Formula & Functional & Remark & Young's modulus [GPa] \\
\hline
non-crystalline Si$_{0.88}$Al$_{0.12}$O$_x$N$_y$ (N/(N+O) = 0.33) & ML-r²SCAN+rVV10 & a learned potential made the glass & 130 \\